Surrogate-model predictions

fluorite CaF2 (111) covered by hexagonal PtSb (10-10) by ML-estimated r2SCAN+rVV10 (remark: this method failed a lab check: work of separation) -> work of separation 0.22 J m⁻²